The following values are all machine-learning estimates of the named functional's results, rather than calculations or measurements. Some random noise has been added.

For the first-neighbour pair formed by the Co interstitial and one H atom in an interstitial position in Si (Fd-3m), we find the surrogate HSE06 pair binding strength (energy by which the neutral pair lies below its separate neutral constituents) to be 1.6 eV.
For the binding energy (neutral pair relative to its separate neutral parts, positive if bound) of As at a site normally held by Si immediately neighbouring a single Ru interstitial in SiGe, surrogate HSE06 yields 0.4 eV.
For an extra Cu atom between lattice sites sitting between the CaGe (CrB type) film and the Si(001) surface (remark: an idealized interface), the surrogate r2SCAN interface segregation energy (referenced to the dopant inside the semiconductor, negative if the best interface site attracts it) is -0.7 eV.
Density functional theory with surrogate r2SCAN puts the relaxed interfacial work of separation for the Bi(0001)/baddeleyite-type ZrO2(001) stack with S at a coverage of 2/3 ML between the layers (remark: not checked against measurements) at 0.0 J/m2.
Note that the surrogate r2SCAN best-site segregation energy for Mn at an interstitial site at the Pd (fcc)/SiGe(110) interface (remark: an idealized interface) is -2.4 eV.
